Surrogate-model predictions

* HfC(100) (Fm-3m)/SnO2(110) (P42/mnm): ML-predicted r2SCAN+rVV10 (remark: this method failed a lab check: work of separation) work of separation 1.53 J m⁻²
* Ti3AlC2(0001) (P63/mmc)/Fe(111) (Im-3m): ML-predicted r2SCAN+rVV10 work of separation 4.18 J m⁻²
* Ni(111) on NbB(010) (CrB structure): ML-predicted r2SCAN+rVV10 (remark: this method has passed no lab check, and failed one on pairs that react) work of separation 4.66 J m⁻²
* Pm-3m ScAl3(100) on Ccce AuSn4(010): ML-predicted r2SCAN+rVV10 work of separation 1.8 J m⁻²
* CuCrO2(1-102) (R-3m)/ZrSiO4(110) (I41/amd): ML-predicted r2SCAN+rVV10 work of separation 1.11 J m⁻²
* MgAl2C2(0001) (P-3m1)/La4Ti3O12(0001) (R-3): ML-predicted r2SCAN+rVV10 work of separation 1.68 J m⁻²
* ZrTe5(010) (Cmcm)/TbMg(100) (Pm-3m): ML-predicted r2SCAN+rVV10 work of separation 2.35 J m⁻²
* RhSi(110) (P213)/BaSrTi2O6(100) (I4mm) [perovskite (110)]: ML-predicted r2SCAN+rVV10 (remark: this method failed a lab check: work of separation) work of separation 1.43 J m⁻²
* Ir(111)–SiC(11−20) (4H type) interface: ML-predicted r2SCAN+rVV10 (remark: this method failed its lab check) work of separation 4.11 J m⁻²
* 6H SiC(0001)B/B6P(0001) (R-3m): ML-predicted r2SCAN+rVV10 work of separation 5.79 J m⁻²
* P63/mmc Ti3Al(10-10) on Fdd2 Y3Ge5(010): ML-predicted r2SCAN+rVV10 work of separation 2.74 J m⁻²
* NaYS2(0001) (R-3m)/Si(100) (Fd-3m): ML-predicted r2SCAN+rVV10 work of separation 0.33 J m⁻²
* P6422 TaSi2(0001) on P63/mcm Zr5Si3(0001): ML-predicted r2SCAN+rVV10 work of separation 3.83 J m⁻²
* MgI2(0001) (P-3m1)/Bi2GeTe4(0001) (R-3m): ML-predicted r2SCAN+rVV10 work of separation 0.21 J m⁻²
* Mo(111) (Im-3m)/Hf5Si3(0001) (P63/mcm): ML-predicted r2SCAN+rVV10 work of separation 5.27 J m⁻²
* Fm-3m Th(111) on P63/mmc Mo2GaC(0001): ML-predicted r2SCAN+rVV10 work of separation 3.99 J m⁻²
* WC(10-10) (P-6m2)/BaHCl(001) (P4/nmm): ML-predicted r2SCAN+rVV10 (remark: this method failed a lab check: work of separation) work of separation 0.58 J m⁻²
* Ga2Te5(100) (I4/m)/AgBr(111) (Fm-3m): ML-predicted r2SCAN+rVV10 work of separation 0.46 J m⁻²
* BaNb4O6(001) (P4/mmm)/NdS(100) (Fm-3m): ML-predicted r2SCAN+rVV10 work of separation 2.14 J m⁻²
* P63/mmc Ru(0001) on Pnma PdSi(101): ML-predicted r2SCAN+rVV10 work of separation 3.69 J m⁻²
* Pnma SrRuO3(010) on Pm-3m Cu3Au(110): ML-predicted r2SCAN+rVV10 work of separation 2.29 J m⁻²
* TmAu(110) (Pm-3m)/Pt2B(10-10) (P63/mmc): ML-predicted r2SCAN+rVV10 work of separation 3.45 J m⁻²
* InAs(111)A (F-43m)/BaAl2O4(0001) (P6322): ML-predicted r2SCAN+rVV10 work of separation 0.95 J m⁻²
* CuAu3(110) (Pm-3m)/Ti3InN(100) (Pm-3m): ML-predicted r2SCAN+rVV10 work of separation 3.12 J m⁻²
* YNi2(111) (Fd-3m)/ThP(100) (Fm-3m): ML-predicted r2SCAN+rVV10 work of separation 2.27 J m⁻²
* FeCo(110) (Pm-3m)/CaGa2As2(11-20) (R-3m): ML-predicted r2SCAN+rVV10 (remark: this method failed a lab check: work of separation) work of separation 2.39 J m⁻²
* RuAl(110)–orthorhombic perovskite-type LaGaO3(120) interface: ML-predicted r2SCAN+rVV10 (remark: this method failed a lab check: a work of adhesion's change between two substrates) work of separation 1.66 J m⁻²
* Bi2O2Te(112) (I4/mmm)/PdSe(100) (P42/mbc): ML-predicted r2SCAN+rVV10 work of separation 0.82 J m⁻²
* Ni3Ge(110) (Pm-3m)/LaH2(111) (Fm-3m): ML-predicted r2SCAN+rVV10 work of separation 3.09 J m⁻²
* Ba(110) on TiSi(210) (FeB structure): ML-predicted r2SCAN+rVV10 (remark: this method has passed no lab check, and failed one on pairs that react) work of separation 1.6 J m⁻²
* Ti(0001)–rutile-type OsO2(110) interface: ML-predicted r2SCAN+rVV10 (remark: this method has passed no lab check, and failed one on pairs that react) work of separation 6.44 J m⁻²
* ZrRu(100) (Pm-3m)/Zr2Si(101) (I4/mcm): ML-predicted r2SCAN+rVV10 work of separation 4.72 J m⁻²